Estimates, from a fitted model

Columns: ML-estimated electron affinity [eV]; ML-estimated modulus of compression [GPa]; ML-estimated melting point [kelvin]
CF₃ = 2.37, 6.6, 170
Ca₂ZnSiTe₃Se₂ = 3.76, 38.9, 1200
CdCu(SCN)4 = 3.45, 15.3, 560
Ca₀.₉₉Cd₀.₀₁Se = 2.35, 52, 2400
Pb₀.₈Ge₀.₂O₂ = 6.91, 161, 1300
F₀.₉O₀.₁ = 5.09, 5.2, 100
H4CSeON2 = 2.86, 11.8, 410
Zn₁.₅Ge₀.₅N₂ = 3.96, 175, 1700